Output of a DFT surrogate for known or invented materials.

We ran ML-r2SCAN+rVV10 on CsNp2CuTeS3 (space group Cmcm) and found that its conduction-band density-of-states effective mass is 0.88 m_0. We ran ML-r2SCAN+rVV10 on CdIn2GeP4 (space group I-4, No. 82) and found that its conduction-band density-of-states effective mass is 0.089 m_0. When YNbCo2Te2 (space group I-4m2, No. 119) is calculated with ML-r²SCAN, the conduction-band density-of-states effective mass is 2.49 m_0. When C13H14Sm4OSe (space group P2_1, No. 4) is calculated with ML-r2SCAN+rVV10, the conduction-band density-of-states effective mass is 3.2 m_0. When Cs6CaCl8 (space group R-3, No. 148) is calculated with ML-r2SCAN+rVV10, the conduction-band density-of-states effective mass is 0.45 m_0. When Rb2PoS4 (space group C2/m, No. 12) is calculated with ML-r2SCAN+rVV10, the conduction-band density-of-states effective mass is 1.79 m_0. We ran ML-r²SCAN on RuSeS (space group P213) and found that its conduction-band density-of-states effective mass is 0.47 m_0. When C9H10HoPr3O9 (space group P-1, No. 2) is calculated with ML-r2SCAN+rVV10, the conduction-band density-of-states effective mass is 5.3 m_0.